At the ML-r2SCAN level, CuNi2Ba in No. 166 shows a max. atomic-sphere spin moment ms of 0.33 μB.

According to ML-r2SCAN, Pt8Rh2Co in No. 12 has a max. atomic-sphere spin moment ms of 2.43 μB.

At the ML-r2SCAN level, Zn3Ni4Pd in No. 123 shows a max. atomic-sphere spin moment ms of 0.43 μB.

At the ML-r2SCAN level, Pt5Ni4W in No. 123 shows a max. atomic-sphere spin moment ms of 0.99 μB.

At the ML-r2SCAN level, GaGd3 in No. 221 shows a max. atomic-sphere spin moment ms of 7.10 μB.

At the ML-r²SCAN+U level, KCoF4 in P21/c shows a max. atomic-sphere spin moment ms of 3.11 μB.

According to ML-r2SCAN, Sn4Co5Fe3ZnMn3 in No. 99 has a max. atomic-sphere spin moment ms of 3.53 μB.

According to ML-r²SCAN+U, Ti3MgEu4O12 in No. 44 has a max. atomic-sphere spin moment ms of 6.44 μB.

According to ML-r2SCAN, Cr3BiIr2O9 in C2/c has a max. atomic-sphere spin moment ms of 2.43 μB.

According to ML-r2SCAN, AgCo3Zr6In2 in No. 128 has a max. atomic-sphere spin moment ms of 1.51 μB.

At the ML-r2SCAN level, GaRu3Sc2 in No. 65 shows a max. atomic-sphere spin moment ms of 0.45 μB.

At the ML-r2SCAN level, VPt15Se16 in No. 42 shows a max. atomic-sphere spin moment ms of 1.88 μB.

According to ML-r2SCAN, NiTiCo2 in No. 225 has a max. atomic-sphere spin moment ms of 1.50 μB.

At the ML-r²SCAN+U level, Al2CoTeO8 in No. 46 shows a max. atomic-sphere spin moment ms of 1.05 μB.

According to ML-r2SCAN, La21Fe16Ge2Sb7W12 in No. 123 has a max. atomic-sphere spin moment ms of 2.39 μB.

According to ML-r2SCAN, MgCu8Sr7O16 in No. 119 has a max. atomic-sphere spin moment ms of 0.51 μB.

At the ML-r2SCAN level, RuV3Mn3N in No. 187 shows a max. atomic-sphere spin moment ms of 2.96 μB.

At the ML-r²SCAN+rVV10 level, Mn3LuNd2Cs3S9 in No. 2 (remark: 4f moments left out) shows a max. atomic-sphere spin moment ms of 4.11 μB.

According to ML-r²SCAN+U, Ag11V10MgO31 in No. 57 has a max. atomic-sphere spin moment ms of 0.54 μB.

At the ML-r2SCAN level, Co4TaMg in No. 216 shows a max. atomic-sphere spin moment ms of 1.59 μB.

At the ML-r2SCAN level, Cr3Ti3Zr4Mg2C8 in No. 166 shows a max. atomic-sphere spin moment ms of 1.47 μB.

According to ML-r2SCAN, Ni2Ba2GeO2Se2 in No. 139 has a max. atomic-sphere spin moment ms of 0.79 μB.

According to ML-r2SCAN, NCoAu2 in No. 123 has a max. atomic-sphere spin moment ms of 1.76 μB.

According to ML-r²SCAN+U, V2MnMgO6 in No. 8 has a max. atomic-sphere spin moment ms of 4.14 μB.